{"formula": "Al8 Ir3 Ni1 Pd1 Rh3", "sg": "#6", "xc": "ML-DFT-r2SCAN", "elastic constant (C11) [GPa]": 328}
{"formula": "double perovskite NaPr2IrO6", "xc": "ML-DFT-r2SCAN", "elastic constant (C11) [GPa]": 190}
{"formula": "intermetallic Sr2NbPdSn4", "sg": "#38", "xc": "ML-DFT-r2SCAN", "elastic constant (C11) [GPa]": 94}
{"formula": "intermetallic MgAu4Zn2", "sg": "#139", "xc": "ML-DFT-r2SCAN", "elastic constant (C11) [GPa]": 147}